Values estimated by a neural network

With ML-HSE06, we obtain for Cs4LiAg3Pb4Se8 in P321, #150 an electronic part of the relative permittivity (εel) of 6.9.
Calculations on orthorhombic BiCrO3 with ML-HSE06 yield an electronic part of the relative permittivity (εel) of 6.6.
Calculations on KCuGaF6 in Pnma, #62 with ML-HSE06 yield an electronic part of the relative permittivity (εel) of 2.1.
Calculations on Hf2NbTl7O13 in P-1, #2 with ML-r2SCAN yield a r2SCAN-calculated ε_inf of 6.4.
Calculations on La2YB3O9 in P3_1, #144 with ML-r2SCAN yield a r2SCAN-calculated ε_inf of 3.5.
With ML-HSE06, we obtain for AcLa3V4Zn8O24 in Cc, #9 an electronic part of the relative permittivity (εel) of 4.0.
With ML-r2SCAN, we obtain for BaLaScZrO6 in P2_1/m, #11 a r2SCAN-calculated ε_inf of 4.6.
With ML-HSE06, we obtain for Ag3CuS2 in I41/amd an electronic part of the relative permittivity (εel) of 7.8.
With ML-r2SCAN, we obtain for BeSiO3 in C222 an electronic part of the relative permittivity (εel) of 2.6.
Calculations on Co2OF5 in P1, #1 with ML-HSE06 yield an electronic part of the relative permittivity (εel) of 3.2.
With ML-r2SCAN and r2SCAN+rVV10, we obtain for In2Sn5O10 in I4/mmm, #139 an electronic part of the relative permittivity (εel) of 5.1.
Calculations on Li2Sn2Se3 in C2/m, #12 with ML-HSE06 yield an electronic part of the relative permittivity (εel) of 10.